Machine-learning estimates, not calculations

Fm-3m NaBr(100) on I41/amd YPO4(110) by ML-r²SCAN+rVV10 → ideal work of separation 0.41 J m-2
Rh2S3 (100) covered by Cu2ZnSiTe4 (001) by ML-r²SCAN+rVV10 → ideal work of separation 0.98 J m-2
V2MoO8 (010) covered by Ru (0001) by ML-r²SCAN+rVV10 (remark: this method failed a lab check: work of separation) → ideal work of separation 2.34 J m-2
Ir3Si (101) covered by ZrTe (10-10) by ML-r²SCAN+rVV10 → ideal work of separation 1.71 J m-2
HoTe (100) covered by Lu (0001) by ML-r²SCAN+rVV10 → ideal work of separation 1.77 J m-2
Co (0001) on NbN (001) by ML-r²SCAN+rVV10 (remark: this method has passed no lab check, and failed one on pairs that react) → ideal work of separation 3.07 J m-2
hexagonal BN (0001) covered by Li3P (10-10) by ML-r²SCAN+rVV10 → ideal work of separation 0.23 J m-2
SrZn2As2 (10-11) covered by TbAs (100) by ML-r²SCAN+rVV10 (remark: this method failed a lab check: work of separation) → ideal work of separation 0.84 J m-2
Nb (110) covered by SmRh (110) by ML-r²SCAN+rVV10 → ideal work of separation 3.43 J m-2
Fm-3m Ir(111) on Fm-3m ScB12(111) by ML-r²SCAN+rVV10 → ideal work of separation 5.54 J m-2
monoclinic MoO2 (010) covered by NbAu2 (10-10) by ML-r²SCAN+rVV10 → ideal work of separation 3.23 J m-2
CaI2 (0001) covered by PdSb2 (111) by ML-r²SCAN+rVV10 (remark: this method failed a lab check: work of separation) → ideal work of separation 0.47 J m-2
Sb (0001) on TeO2 (101) by ML-r²SCAN+rVV10 (remark: this method failed a lab check: a work of adhesion's change between two substrates) → ideal work of separation 0.24 J m-2
Nb2C (100) covered by Cr3Si (100) by ML-r²SCAN+rVV10 → ideal work of separation 4.77 J m-2
P6/mmm YCu5(0001) on P63/mmc Ti(0001) by ML-r²SCAN+rVV10 → ideal work of separation 4.23 J m-2
R-3m TlBiS2(0001) on R-3m KTbS2(0001) by ML-r²SCAN+rVV10 → ideal work of separation 0.79 J m-2